orthorhombic In2SnSe4 (Fddd), at 300 K | ML-r²SCAN+rVV10 | Wigner coherence term as a percentage of total κL: 27
YAg4Au2 (Cmmm) | ML-r2SCAN | mean sound velocity vm: 1.7 km/s
Mn2Sb3O8 (P63) | ML-HSE06 | mass density: 5.1 g/cc
trigonal La2O2S (0001)/monoclinic HfS3 (001) junction | ML-r²SCAN+rVV10 with HSE06 band edges | conduction-band offset (La2O2S minus HfS3): 3.1 eV
hexagonal YPt2Ni3 (P-6m2) | ML-r2SCAN | estimated Eg (with SOC): 0.0 eV
trigonal Sr9Sn3P2 (P-3m1), at 300 K | ML-r2SCAN | heat-capacity-weighted anharmonic linewidth (% of frequency): 3.2
La3BiS6 (R-3), at 300 K | ML-r2SCAN | frequency at 90% cumulative lattice thermal conductivity: 85 1/cm
tetragonal Mg7V17O32 (P-4m2) | ML-r²SCAN+U | μ0M: 0.08 T
rhombohedral Hf2Ta4Ti2AgW8 (R3) | ML-r²SCAN+rVV10 | E-modulus: 193 GPa
orthorhombic CsHoZnPo3 (Cmcm) | ML-r²SCAN+rVV10 shifted to the HSE06 gap | ideal solar cell efficiency η (thickness L = 0.5 μm, direct absorption): 25 %
orthorhombic lanthanum aluminate (Pnma), neutral V_{O}, O-rich | ML-r2SCAN | unrelaxed defect formation energy: 7 eV
Na2Ca(O2)2 (C2/c) | ML-r2SCAN | B/G: 1.9
cubic Au4CuSn12 (Im-3) | ML-r2SCAN | imaginary part of the interband dielectric function at 2 eV: 30
Sc3SbO7 (C2221) | ML-r2SCAN | ε_ion: 21
Cr8Ag3F26 (P321) | ML-r²SCAN+U | separation between the lowest conduction band and the next one of the same spin: 0.0 eV
Ti3RuW2O12 (I41md) | ML-r²SCAN+U shifted to the HSE06 gap | estimated onset energy in excess of the band gap Eg: 0.16 eV